Neural-network predictions (not first-principles results)

At the ML-r2SCAN with HSE06's shift level, amorphous Hf40Ti39Ta21 oxide (remark: a learned potential made the glass; this method failed a lab check) shows a predicted optical band gap (Tauc) of 4.28 eV.
According to ML-r2SCAN, Ru3Si on amorphous Al2O3 (remark: a learned potential made the glass; this method failed a lab check) has an EWF of 4.49 eV.
At the ML-r2SCAN+rVV10 level, Li2AgVS4 (P-42m) shows an electron effective mass of 4.3 m0.
At the ML-r2SCAN level, amorphous Si<sub>0.83</sub>B<sub>0.1</sub>Al<sub>0.07</sub>O<sub>x</sub>N<sub>y</sub> (N/(N+O) = 0.33) (remark: a learned potential made the glass) shows a DC dielectric constant of 5.27.
According to ML-r2SCAN+rVV10 with HSE06 band edges, the C (0001) (P6<sub>3</sub>/mmc)/SrMg<sub>2</sub>Bi<sub>2</sub> (0001) (P-3m1) interface (remark: this method failed a lab check) has a Schottky barrier to the conduction band of 1.17 eV.
At the ML model of a learned potential level, amorphous Si<sub>0.56</sub>Al<sub>0.26</sub>Y<sub>0.16</sub>Ti<sub>0.02</sub>O<sub>x</sub>N<sub>y</sub> (N/(N+O) = 0.36) shows a density (d) of 3.24 g cm⁻³.
According to ML-RPBE, the (111) surface of Mg3Ni20Sb6 (Fm-3m) has an adsorption energy of atomic hydrogen at the GGA-RPBE level of -0.55 eV.
According to ML-DD-RSH-CAM, B on Ge's site in B4GeO8 (C2/m) (remark: further charges may be stable) has an ε(1+/0) − E<sub>v</sub> of 2.06 eV.
According to ML-r2SCAN, the Ag1 Co1 Zr4 (001) surface (P4/mcc) has a specific surface energy of 1.58 J/m^2.
According to ML-r2SCAN, Ga<sub>2</sub>AgPtSr (#129) has a shear modulus μ of 22.0 GPa.
At the ML-r2SCAN+rVV10 level, an Ir (110) contact to monolayer WS<sub>2</sub> shows a W<sub>ad</sub> (unrelaxed) of 1.76 J/m^2.
At the ML-HSE06 with spin–orbit coupling level, In0.4375Ga0.5625As/In0.625Ga0.375As0.8125P0.1875 on InP(001) (remark: this method failed a lab check) shows a valence band offset ΔE<sub>v</sub> (positive if lower in In<sub>0.625</sub>Ga<sub>0.375</sub>As<sub>0.8125</sub>P<sub>0.1875</sub>) of 0.07 eV.
At the ML-r2SCAN+rVV10 with HSE06 band edges level, an As antisite on the Na site (AsNa) in BeCaNa<sub>2</sub>As<sub>2</sub> (#15) (at the defect's most favorable μ limit) (remark: further charges may be stable) shows a defect formation energy with E<sub>F</sub> halfway between the VBM and CBM of 1.69 eV.
According to ML-r2SCAN, a-ZrO2 with a crystalline Al3AuN4 overlayer (remark: a learned potential made the glass) has a W<sub>sep</sub> (unrelaxed) of 2.75 J/m^2.
At the ML-r2SCAN with HSE06 band edges level, an Al-on-Zn substitution (AlZn) in ZnMg<sub>4</sub>O<sub>5</sub> (#12) (remark: further charges may be stable) shows an ε(1+/0) − E<sub>v</sub> of 5.41 eV.
At the ML-r2SCAN+rVV10 level, ZrK<sub>2</sub>As<sub>2</sub>S<sub>6</sub> (#11) shows a shear modulus μ of 14.2 GPa.
At the ML-r2SCAN level, amorphous SiO2/HfO2 with an oxide layer of W, at 3.6×10¹⁴ cations/cm² (remark: a learned potential made the glass; this method failed a lab check; the HfO2 is largely crystalline) shows a ΔVt of -0.222 V.
At the ML-r2SCAN level, Y5Sn3 on InAlP2(110) shows an interfacial energy of -0.82 J/m^2.
At the ML-r2SCAN level, the (0001) surface of BaPt (P63/mmc) shows a work function of 1.94 eV.
At the ML-r2SCAN level, crystalline Ru3Ir on amorphous Al2O3 with 2 O/nm² between them (remark: a learned potential made the glass) shows a W<sub>sep</sub> (unrelaxed) of 1.39 J/m^2.
At the ML-r2SCAN+rVV10 level, the Nb (110)–Ti-terminated 211 MAX-structured Ti<sub>2</sub>AlC (0001) interface (remark: this method failed a lab check) shows an ideal work of separation of 4.56 J/m^2.
According to ML-r2SCAN, the VN/ZnS (001) interface has an interfacial energy of 0.67 J/m^2.
According to ML-HSE06, a (133)-oriented MoGdBa<sub>2</sub>O<sub>6</sub> surface (#2) (from the bulk band edges) has an ionization potential (IP) of 4.30 eV.
According to ML-r2SCAN, YPt2B2Ti (I4/mmm) has a room-temperature resistivity of 52 uOhm cm.